Estimates, from a fitted model

Columns: ML-estimated Debye temperature θ_D [kelvin]; ML-estimated thermal expansion coefficient [10⁻⁶/K]; ML-estimated Young's modulus [GPa]; ML-estimated volume per atom [Å³ per atom]; ML-estimated point of fusion [kelvin]
SrAsPt3 188 11.6 129 18.9 1570
RbBr0.85Cl0.15 140 39.1 17.1 40 937
R-3 Re2Hg8Mo4 195 13.2 119 19.0 1213
LiEuSe2 222 17.5 55 23 1460
Al3Si7Ge3 434 8.2 115 19.2 953
P0.59Mo5B2.41 506 7.4 376 12.0 2447
Bi2K0.42S0.45Se2.55 165 18.2 44.1 29 982
Nb0.78Rh0.22 371 7.1 230 16.9 2059
Ta2SnC 297 8.0 222 15.4 2332
Ibam Li3InP2 433 17.0 87 17.8 1262
Sm4IrZn 189 13.2 66 26 1178
Co2HfC8Br2O8 241 10.7 30.1 19.5 933
Ag2CdI4 91.0 18.0 14.3 37 620
MgMn3C 491 12.8 184 12.3 1466
Lu2V3O 280 9.5 140 16.2 1785
P4/nmm SrPd0.756Pt0.084Bi2.04 169 16.9 56 28 1105
NbTaZr 195 6.8 86 19.9 2108
Pd0.9Pt0.1 273 11.4 146 14.8 1770
CaCo2Sb2 256 15.2 94 19.5 1329
PrPdSi2 367 11.8 149 18.7 1711
TmO2 418 9.8 204 12.1 2390
Fd-3m ScC2 550 9.6 154 11.4 2180
Hf4Ni7 314 10.3 200 14.1 1741
Dy6As4Se3O12 307 11.1 105 15.8 1498
Cu2SnHgS2Se2 217 8.2 58 23 1028
Al2Cr3C 456 11.2 213 11.7 1617
Mn3.32Sn0.68 335 19.1 136 14.5 1330
Al67Cu6.19W26.81 448 10.0 229 15.1 1683
Tm3Co4Si4 392 10.5 205 15.4 1816
LaIrPb 193 12.4 95 24 1666
Ba6In2Cu6P4O9 293 13.2 115 17.0 1534
MgSi2Co 526 11.9 177 14.2 1391